compound	symmetry	theory	remark	result
Zn3IrBr2Cl4	P21/c	ML-DFT (r2SCAN)	-	K_0 12.6 GPa
Ni9ZnPd2	P4/mmm, #123	ML-DFT (r2SCAN)	-	K_0 198 GPa
β-Al0.5In0.5GaO3/β-Al0.25Ga1.75O3 on β-Al0.5In0.25Ga1.25O3(001)	-	an ML model of a dielectric-dependent hybrid + spin-orbit coupling	this method failed a lab check	band offset CBM(second layer) − CBM(first layer) 0.18 eV
Cu3Al(001)/Pr2O2S(0001) stack	-	ML-r2SCAN+rVV10	this method failed a lab check	ideal work of separation (W_sep) 1.10 J m⁻²
Si0.375Ge0.5625Sn0.0625/Si0.78125Ge0.21875 on Si0.5Ge0.5(001)	-	ML-HSE06 + spin-orbit coupling	this method failed a lab check	band offset VBM(first layer) − VBM(second layer) 0.45 eV
CoSi2(110)/ML MoSi2N4 junction	-	ML-r2SCAN+rVV10 with HSE06 band edges	this method failed a lab check	electron barrier height 1.14 eV
Gd6SiS2	P-62m, #189	ML-hybrid DFT (HSE06)	-	predicted energy gap 0.00 eV
amorphous C43Si32Bi25 oxide	-	ML-r2SCAN with HSE06's shift	a learned potential made the glass; this method failed a lab check	predicted band gap energy by the Tauc method 4.62 eV
amorphous 71.9SiO2-19.8Al2O3-8.4MgO (mol%)	-	ML-r2SCAN with HSE06's shift	a learned potential made the glass; this method failed a lab check	predicted band gap energy by the Tauc method 6.43 eV
BaCd4Al2	I4/mmm	ML-DFT (PBEsol)	-	K_0 52 GPa
Cu(111)/CuGaS2(110) stack, coincidence cell 2	-	ML-r2SCAN+rVV10	this method failed a lab check	ideal work of separation (W_sep) 1.42 J m⁻²
Y4Sn3Te3AsP2	P3m1, #156	ML-r2SCAN+rVV10	-	predicted energy gap 0.00 eV
largely disordered W3Ca on amorphous Al2O3	-	ML-DFT (r2SCAN)	a learned potential made the glass; this method failed a lab check	effective work function (EWF) 3.46 eV
a-As16Se84	-	an ML model of a learned potential	-	density 4.14 g/cm^3
Co(0001) on TaB(111) (CrB structure)	-	ML-r2SCAN+rVV10	this method failed a lab check	separation work 4.67 J m⁻²
Zr2Rh5As	Pbam, #55	ML-DFT (r2SCAN)	-	unscreened plasma frequency 1.17 eV